ML-DFT-r2SCAN gives TiWSn2 (Fm-3m) a plasma energy of 4.2 eV.